Estimates, from a fitted model

# ML-estimated optical dielectric constant
CeSi0.9Ge0.1O4 = 4.32
Sn0.67Pb0.33Se = 28.2
KSb2HO6 = 3.06
SiTeSe4 = 9.4
TmMgO3 = 3.57
SnHgCu2S3Se = 9.3
ScIn3Sb3As = 13.8
ZrRb3F7 = 2.00
GaLuS3 (Pnma, No. 62) = 5.5
Pb3Bi4O12 (I-43d, No. 220) = 6.3
Hf2P2O9 = 3.08